Values estimated by a neural network for real and hypothetical materials (not first-principles results)

Formula	Symmetry	System	Theory	Result
Cs3NaCu2Te2S	Cmcm	(010) surface	ML-r2SCAN	ionization energy 3.18 eV
B2S2F5	I41/amd	-	ML-HSE06	estimated bandgap 2.26 eV